Surrogate-model predictions for real and hypothetical materials

[ML-r2SCAN+rVV10] amorphous In37Ti23S40 (remark: a learned potential made the glass): E = 52 GPa
[ML-r2SCAN] In4GaCu2 (space group R-3m): bare plasma frequency ωpl = 7.4 eV
[ML-r2SCAN with HSE06 band edges] LaPd5 on H-terminated diamond(110) (remark: this method failed a lab check): Schottky barrier height for electrons = 4.3 eV
[ML-r2SCAN+U] FeWO4 (space group P2/c), (120) surface: γ_surf = 0.7 J m⁻²
[ML-r2SCAN+rVV10] cubic tantalum nitride (100) covered by platinum(111), lattice match 2 (remark: this method failed a lab check): work of separation = 4.0 J m⁻²
[ML-r2SCAN] non-crystalline strontium tellurium scandium oxide (Sr0.49Te0.41Sc0.1O1.46) (remark: a learned potential made the glass): predicted band gap including tail states = 3.0 eV
[ML-r2SCAN+rVV10] P4/nmm Bi2OS2(001) on R3m MoS2(0001) (remark: this method failed a lab check): work of separation = 0.4 J m⁻²
[ML-r2SCAN] SrRuO3 (space group Pnma), neutral Sr vacancy, Sr-rich: defect formation enthalpy ΔHf = 6.5 eV
[ML-r2SCAN] SeNO2 (space group I41/amd): ΔHf = -0.1 eV per atom
[ML-r2SCAN+rVV10] tetragonal barium titanate (100) covered by lanthanum bismuthide (100) (remark: this method failed a lab check): work of separation = 1.1 J m⁻²
[ML-r2SCAN] Ga3Lu on amorphous SiO2 (remark: a learned potential made the glass): unrelaxed work of separation = 0.8 J m⁻²
[ML-r2SCAN] Y3Ni3Si8 (space group Cm): shear modulus of elasticity = 70 GPa
[ML-r2SCAN] SrPtAl (space group P-4): ΔHf = -0.9 eV per atom
[ML-HSE06] EuNi2P2 (space group I4/mmm): predicted band gap = 0.0 eV
[ML-r2SCAN] Ni3InZn4 (space group P4/mmm): shear modulus of elasticity = 41 GPa
[ML-r2SCAN] a-W-Mo-Zr (16 at.% Mo and 11 at.% Zr, balance W) (remark: a learned potential made the glass; the modulus is about 15% above a fully relaxed glass's): E = 186 GPa